Surrogate-model predictions.

formula & symmetry & method & remark & result \\
\hline
In0.1875Al0.125Ga0.6875As/Al0.6875Ga0.3125As0.5Sb0.5 on InP(001) & - & ML-HSE06 with spin–orbit coupling & this method failed a lab check & VBM of In0.1875Al0.125Ga0.6875As relative to Al0.6875Ga0.3125As0.5Sb0.5 -0.04 eV \\
Ca2Ag3 & Cmcm, No. 63 & ML-DFT-r2SCAN & - & B_0 44.0 GPa \\
Zn2MnO3 & Cm, No. 8 & ML-r²SCAN+U & - & B_0 135 GPa \\
Ca5Ti6Ni3 & Imma & ML-DFT-r2SCAN & - & intraband plasma frequency 1.76 eV \\
SrRhZn2 & Cmcm, No. 63 & ML-DFT-r2SCAN & - & modulus of elasticity in shear 22.3 GPa \\
amorphous Ge22Se33Te45 & - & ML-r²SCAN+rVV10 & a learned potential made the glass & elastic modulus (E) 17.0 GPa \\
Al0.875Ga0.125As0.9375P0.0625/AlxGa1−xAs (x = 0.4375) heterojunction on GaAs(001) & - & ML-HSE06 with spin–orbit coupling & this method failed a lab check & CBM of Al0.4375Ga0.5625As relative to Al0.875Ga0.125As0.9375P0.0625 0.23 eV \\
Sr2PdSb & P2_1/m, No. 11 & ML-DFT-r2SCAN & - & electron-phonon resistivity at 300 K 86 μΩ cm \\